Estimated by a model fitted to DFT

CoSn(20-21) [P6/mmm] deposited on ZnCN2(110) [I-42d]; ML-estimated r²SCAN+rVV10 (remark: this method failed a lab check: work of separation); work of separation: 0.8 J/m²
Tm(0001) [P6_3/mmc] deposited on Tl2PtCl6(111) [Fm-3m]; ML-estimated r²SCAN+rVV10 (remark: this method failed a lab check: work of separation); work of separation: 2.8 J/m²
ScSi(001) [Cmcm] deposited on YNi2(100) [Fd-3m]; ML-estimated r²SCAN+rVV10; work of separation: 2.8 J/m²
SrNbO3(010) [Pnma] deposited on ZnAl2Se4(100) [I-4]; ML-estimated r²SCAN+rVV10 (remark: this method failed a lab check: work of separation); work of separation: 1 J/m²